## PbHfO3/Ba0.5Pb0.5Hf0.75Ti0.25O3 on PbHfO3(001)
an ML model of a dielectric-dependent hybrid+SOC results
remark: this method failed a lab check
E_v(PbHfO3) - E_v(Ba0.5Pb0.5Hf0.75Ti0.25O3): 0.36 eV

## (011)-oriented monoclinic Pd6Ge5Sb surface [P21/m]
ML-DFT (r2SCAN) results
WF: 4.66 eV